Rough figures, taken from calculations and perturbed at random.

With approximate HSE06 + spin-orbit coupling, the electron barrier from the first layer into the second for In0.9375Al0.0625As/In0.1875Al0.0625Ga0.75Sb on GaSb(001) is about 0.74 eV.
[approximate HSE06 + spin-orbit coupling] The electron barrier from the first layer into the second for InAs0.5625P0.4375/In0.6875Ga0.3125As on InP(001) is -0.11 eV.
Here the electron barrier from the first layer into the second for the junction between Ga0.375In0.625P and Al0.5In0.5P (substrate: GaAs(001)) is given by approximate HSE06 + spin-orbit coupling as about 0.27 eV.
Applied to the junction between Ge0.21875Si0.78125 and Ge0.0625Si0.9375 (substrate: Si(001)), approximate HSE06 + spin-orbit coupling gives the electron barrier from the first layer into the second as about -0.20 eV.
Evaluating the electron barrier from the first layer into the second for the junction between Al0.875In0.125P and GaP (substrate: GaAs0.3125P0.6875(001)) with approximate HSE06 + spin-orbit coupling gives about 0.4 eV.
With approximate HSE06 + spin-orbit coupling, the electron barrier from the first layer into the second for In0.3125Al0.6875As0.875Sb0.125/In0.4375Al0.125Ga0.4375As on InP(110) is about -0.60 eV.
The value we adopt for the approximate HSE06 + spin-orbit coupling electron barrier from the first layer into the second of the junction between Al0.75In0.25N and Al0.9375In0.0625N (substrate: GaN(0001)) is 1.0 eV.
In the approximate HSE06 + spin-orbit coupling description of the junction between GaP and Al0.25Ga0.75As0.125P0.875 (substrate: GaP(001)), the electron barrier from the first layer into the second is -0.3 eV.
